Approximate values: calculated results with some random noise added.

The approximate HSE06 data give the (-/+) defect level below the bottom of the conduction band for the strontium-hydrogen pair (Sr$_\text{Hf}$–H$_\text{i}$) in monoclinic HfO$_{2}$ (P2$_{1}$/c, no. 14) (remark: the host may rearrange around Sr_Hf–H_i(+1)) as about 4.73 eV.
For a system consisting of the aluminum-indium pair (Al$_\text{Zn}$–In$_\text{Zn}$) in sphalerite ZnSe, the approximate HSE06 (0/2+) defect level below the bottom of the conduction band is about 0.19 eV.
The entry for the tantalum-vacancy pair (Ta$_\text{Hf}$–V$_\text{Hf}$) in ordered Hf$_{0.5}$Zr$_{0.5}$O$_{2}$ (Pc, no. 7, modeled as an ordered alloy) (remark: the host may rearrange around Ta_Hf–v_Hf(0)) records the approximate HSE06 (-/0) defect level below the bottom of the conduction band as 3.58 eV.
In the case of the molybdenum-tin pair (Mo$_\text{In}$–Sn$_\text{In}$) in bixbyite In$_{2}$O$_{3}$ (Ia-3, no. 206), the (2+/3+) defect level below the bottom of the conduction band from approximate HSE06 is about 0.83 eV.
According to approximate HSE06, the (0/+) defect level below the bottom of the conduction band for the lithium-scandium pair (Li$_\text{Al}$–Sc$_\text{Al}$) in wurtzite AlN equals about 5.30 eV.
With exchange and correlation described by approximate HSE06, the (-/0) defect level below the bottom of the conduction band for S on O's site next to a vacancy of Ga in beta-Ga2O3 (C2/m) (remark: S_O–v_Ga can rearrange into a lower defect) is about 1.0 eV.
Approximate HSE06 (2+/3+) defect level below the bottom of the conduction band for Zr on In's site next to a vacancy of O in bixbyite In2O3 (Ia-3): about 0.2 eV.
The approximate HSE06 number for the (0/2+) defect level below the bottom of the conduction band of the sulfur-strontium pair (S$_\text{O}$–Sr$_\text{Hf}$) in monoclinic HfO$_{2}$ is about 3.28 eV.
What does approximate HSE06 give for the (0/+) defect level below the bottom of the conduction band of the beryllium-hydrogen pair (Be$_\text{C}$–H$_\text{i}$) in cubic diamond (C) (remark: at or just beyond a band edge in HSE06)? about 5.21 eV.
Checked the approximate HSE06 (-/0) defect level below the bottom of the conduction band for the aluminum-vacancy pair (Al$_\text{Zn}$–V$_\text{Zn}$) in zinc-blende ZnSe and got 1.8 eV.
Estimated (2-/-) defect level below the bottom of the conduction band for the calcium-zinc pair (Ca$_\text{Ga}$–Zn$_\text{Ga}$) in β-Ga$_{2}$O$_{3}$ (approximate HSE06): about 3.11 eV.
Density functional theory with approximate HSE06 puts the (2+/3+) defect level below the bottom of the conduction band for the hafnium-vacancy pair (Hf$_\text{Al}$–V$_\text{N}$) in wurtzite AlN (P6$_{3}$mc, no. 186) at 5.60 eV.
Note on the carbon-tin pair (C$_\text{Si}$–Sn$_\text{Si}$) in quartz (SiO$_{2}$) (P3$_{2}$21, no. 154) (remark: the host may rearrange around C_Si–Sn_Si(-1)): (-/0) defect level below the bottom of the conduction band with approximate HSE06 is about 1.74 eV.
Method: approximate HSE06; property: (2+/4+) defect level below the bottom of the conduction band; structure: the nitrogen-tungsten pair (N$_\text{O}$–W$_\text{In}$) in bixbyite In$_{2}$O$_{3}$ (Ia-3, no. 206); value: about 2.2 eV.
Note on the aluminum-vacancy pair (Al$_\text{Zn}$–V$_\text{Zn}$) in zinc-blende ZnTe: (-/0) defect level below the bottom of the conduction band with approximate HSE06 is 2.06 eV.
